ML-r2SCAN+D3 gives amorphous Te-Se-Ga-Ta (24 at.% Se, 22 at.% Ga and 10 at.% Ta, balance Te) (remark: a learned potential made the glass) a formation energy of -0.36 eV/atom. an ML model of a dielectric-dependent hybrid + SOC gives the PbSn$_{0.5}$Ti$_{0.5}$O$_3$/K$_{0.5}$Ag$_{0.5}$NbO$_3$ heterojunction, pseudomorphic on PbSnO$_3$(001) (remark: this method failed a lab check) a conduction band step from PbSn$_{0.5}$Ti$_{0.5}$O$_3$ to K$_{0.5}$Ag$_{0.5}$NbO$_3$ of -0.91 eV. ML-RPBE gives the (010) surface of K$_3$RhO$_4$ (P$\bar{1}$) an E$_{ads}$(Cl) from RPBE of -0.69 eV. ML-r2SCAN+rVV10 with HSE06 band edges gives P4mm BaTiO3(100) on F-43m ZnTe(100) a valence band step from ZnTe to BaTiO$_3$ of -2.62 eV. ML-r2SCAN+rVV10 predicts that SbPTeS$_3$ (C2/m) (remark: without LO-TO splitting) has an ω$_{max}$(Γ) of 568 1/cm. ML-r²SCAN predicts that amorphous C-Ba-B (19 at.% Ba and 5 at.% B, balance C) (remark: a learned potential made the glass; the modulus is about 15% above a fully relaxed glass's) has a Young's modulus of elasticity of 63 GPa. ML-r²SCAN predicts that the interchange of one Rh atom and one Y atom in YRh$_2$Zn (Fm$\bar{3}$m) (charge: 0) has a formation energy of a close antisite pair of 2.43 eV. ML-r²SCAN gives Tl3Y on amorphous ZrO2 (remark: a learned potential made the glass) a W$_{sep}$ (unrelaxed) of 1.74 J/m².